Note: every value here is a machine-learned estimate of the named method's result; none was calculated or measured. Some random noise has been added.

Q: What is the ML-predicted r2SCAN bulk-to-interface transfer energy (dopant energy at the best interface site minus that in the semiconductor) for an interstitial Au atom at the junction of ZrOs (relaxed from COD 1523503) and Si(001) (remark: an idealized interface)? A: -1.9 eV.
Next is VGe2 on Si(111) with the Cl_i defect at the interface (remark: an idealized interface), where ML-predicted r2SCAN puts the bulk-to-interface transfer energy (dopant energy at the best interface site minus that in the semiconductor) at about -4.63 eV.
For an extra O atom between lattice sites placed at the Sc5Sn3-on-Si(001) interface (remark: an idealized interface), the ML-predicted r2SCAN interfacial segregation energy (energy at the preferred interface site, taking the semiconductor interior as zero) is -1.0 eV.
Density functional theory with ML-predicted r2SCAN puts the best-site segregation energy (interface minus semiconductor interior) for the Hf5Si3/Ge(110) heterointerface hosting an extra Fe atom between lattice sites (remark: an idealized interface) at -2.7 eV.
Within ML-predicted r2SCAN, the interfacial segregation energy for a single Zr interstitial in the interfacial region of Mg/Ge(001) (remark: an idealized interface) comes to -1.8 eV.
Note that the ML-predicted r2SCAN segregation energy per dopant atom for a single Mo interstitial at the buried interface of Tm (hcp)-covered SiGe(110) (remark: an idealized interface) is -2.0 eV.
ML-predicted r2SCAN puts the segregation energy (negative when the best interface site is more stable than a site inside the semiconductor) for a single O interstitial in the interfacial region of ZrGe (FeB type)/Ge(111) (remark: an idealized interface) at -1.59 eV.
ML-predicted r2SCAN solute segregation energy (energy with the dopant at its preferred interface site less that with it in the semiconductor) for interstitial C at the buried interface of amorphous Zn0.7Zr0.3O1.3-covered Si(001) (remark: an idealized interface; a learned potential made the glass): -0.50 eV.
The segregation energy (minimum dopant energy over interface sites minus its energy within the semiconductor) obtained with ML-predicted r2SCAN for substitutional Sn on the Si site where ZrVSi (relaxed from COD 9008332) meets Si(001) (remark: an idealized interface) is about 0.2 eV.
We report the ML-predicted r2SCAN segregation energy (final minus initial energy as the dopant leaves the semiconductor interior for the best interface site) for the Zn interstitial at the interface of Si(110) with an overlayer of NiP (relaxed from COD 1537574) (remark: an idealized interface) as -2.2 eV.
The solute segregation energy (energy with the dopant at its preferred interface site less that with it in the semiconductor) obtained with ML-predicted r2SCAN for Mo at an interstitial site placed at the amorphous La2O3-on-Si(001) interface (remark: an idealized interface; a learned potential made the glass) is -0.6 eV.
At the ML-predicted r2SCAN level, the segregation energy (minimum dopant energy over interface sites minus its energy within the semiconductor) for a single Ti interstitial at the interface of Si(110) with an overlayer of Na (remark: an idealized interface) is -1.65 eV.
Density functional theory with ML-predicted r2SCAN puts the interface segregation energy for Zr3In (relaxed from COD 1539279) on Si(001) with interstitial Sc at the interface (remark: an idealized interface) at about -2.7 eV.
Our ML-predicted r2SCAN estimate of the minimum segregation energy (interface minus semiconductor interior, at the most favourable site) for one Zr atom in an interstitial position at the buried interface of Zr5Si3-covered Si(111) (remark: an idealized interface) is about -2.3 eV.
